Estimates, from a fitted model

# ML-estimated bulk modulus B [GPa]; ML-estimated average volume per atom [Å³]; ML-estimated melting point [K]; ML-estimated Debye θ [K]; ML-estimated modulus of elasticity [gigapascals]
Zr₁.₂₉Ni₂Sn₁.₇₁: 136 17.06 1611 350 176
CoMnTeO₅: 130 11.66 1456 430 140
B₂MgS₄: 62 17.23 1113 440 83
Re7Fe3: 328 13.63 2271 390 392
La4N2O3: 102 17.68 1946 310 123
Ti₂NaS: 81 17.71 1577 410 109
InSb3I3Cl15: 10.0 32.5 424 130 13.2
Al₁₂TaLu₃ (space group Pm3̄m, cubic): 96 18.10 1648 400 160
PtBi₂O₄: 65 15.61 1246 210 67
S₂P₂O₇: 20.8 14.04 511 310 37.0
Mn₀.₂₄Fe₀.₇₆Al₂O₄: 206 9.76 1996 700 229
HfTe₃S₈: 21.1 25.6 827 190 33.0
CN₂: 86 8.61 610 750 152
Co₃BaB₈: 169 9.64 2055 690 315
Zr₂Er₂O₇: 171 12.96 2521 510 234
TaW2O6: 251 11.27 2113 460 277